{"formula": "Cr2NiSrO8", "sg": "R-3, No. 148", "xc": "ML-r2SCAN", "hole effective mass mh* [mₑ]": 4.0}
{"formula": "VSb2Te5", "sg": "Pnma, No. 62", "xc": "ML-r2SCAN+U", "hole effective mass mh* [mₑ]": 1.31}
{"formula": "Ag4Cr2Tb2O15", "sg": "P1, No. 1", "xc": "ML-r2SCAN+U", "hole effective mass mh* [mₑ]": 7.6}
{"formula": "RbUTaS6", "sg": "P312", "xc": "ML-r2SCAN+rVV10", "hole effective mass mh* [mₑ]": 1.46}
{"formula": "PdNiCdF6", "sg": "P42nm, No. 102", "xc": "ML-r2SCAN+U", "hole effective mass mh* [mₑ]": 7.0}
{"formula": "CuErPbSe3", "sg": "Pnma, No. 62", "xc": "ML-r2SCAN+rVV10", "hole effective mass mh* [mₑ]": 1.04}
{"formula": "ZrCaO3", "sg": "I4/mcm, No. 140", "xc": "ML-r2SCAN", "hole effective mass mh* [mₑ]": 1.75}
{"formula": "Tl2CeAg2S4", "sg": "Pmn21", "xc": "ML-r2SCAN+rVV10", "hole effective mass mh* [mₑ]": 1.09}
{"formula": "NaLiThBr6", "sg": "P-31c", "xc": "ML-r2SCAN+rVV10", "hole effective mass mh* [mₑ]": 4.4}
{"formula": "Ca4O3F2", "sg": "Pc, No. 7", "xc": "ML-r2SCAN+rVV10, averaged at 300 K", "average effective mass of holes [mₑ]": 3.3}
{"formula": "La3BS3N2", "sg": "Pnma, No. 62", "xc": "ML-r2SCAN", "hole effective mass mh* [mₑ]": 1.12}
{"formula": "Ag2PdIrF8", "sg": "P-1", "xc": "ML-r2SCAN", "hole effective mass mh* [mₑ]": 4.5}
{"formula": "Al(SeH)Se", "sg": "Pban", "xc": "ML-r2SCAN", "hole effective mass mh* [mₑ]": 0.99}
{"formula": "Au2LiFrS2", "sg": "C2/m, No. 12", "xc": "ML-r2SCAN+rVV10", "hole effective mass mh* [mₑ]": 0.69}
{"formula": "TaScO4", "sg": "C2/c, No. 15", "xc": "ML-r2SCAN", "hole effective mass mh* [mₑ]": 2.16}
{"formula": "AgBeTaSeS3", "sg": "P21/m, No. 11", "xc": "ML-r2SCAN+rVV10", "hole effective mass mh* [mₑ]": 0.79}